These calculated values have been blurred a little, so none is exact

When the Sr-Sc pair (Sr_Hf–Sc_Hf) in HfO2 (Pca21) is calculated with approximate HSE06 (remark: the host may rearrange around Sc_Hf–Sr_Hf(+2); the host may rearrange around Sc_Hf(+1); the host may rearrange around Sr_Hf(+2)), the binding energy of the complex (Fermi level at the host's own trapped hole's level, isolated defects minus complex) is 0.58 eV. We ran approximate HSE06 on the vacancy-S pair (V_C–S_C) in 4H-SiC (remark: S_C–v_C(+4) may not be converged) and found that its binding energy of the complex (S_C^•• + V_C^•• → (S_C-V_C)^••••, isolated defects minus complex) is -1.03 eV.